Estimated by a model fitted to DFT

ML-predicted HSE06 gives F on O's site next to interstitial Cr in anatase TiO2 (I41/amd) a binding energy (positive if they attract) (between neutral defects) of 0.09 eV.
estimated HSE06 predicts that Al on C's site next to Al on Si's site in 3C-SiC (F-43m) has a binding energy (positive if they attract) (Al_C(+1) + Al_Si(-1) → Al_C–Al_Si(0)) of 1.1 eV.